(111) orthorhombic Ru2WSi6 surface (C222, #21) | ML-DFT-r2SCAN | surface energy per unit area 1.93 J/m^2